ML-r²SCAN with HSE06 band edges predicts that Gd on Ca's site in CaO (Fm-3m) (remark: further charges may be stable; 4f levels left out) has a (0/1-) charge transition level above the VBM of 5.47 eV.

ML-DFT (r2SCAN) predicts that Rh-doped Al at 800 K has a grain boundary segregation free energy of -0.51 eV.

ML-r²SCAN+rVV10 with HSE06 band edges gives 1L-SnS2 on a TaS2 electrode (remark: this method failed a lab check) an n-SBH of 1.11 eV.

ML-DFT (r2SCAN) gives Li3RuO5 (P3121) an electron band mass of 9.3 m_0.